Values estimated by a neural network for materials that may not exist (not calculations):

Formula	Space group	Functional	Predicted bandgap [eV]
ordered In1.5Al0.5F3	Fm-3m, No. 225	ML-r2SCAN	2.54
KHfN2	C2/c	ML-r2SCAN+rVV10	1.47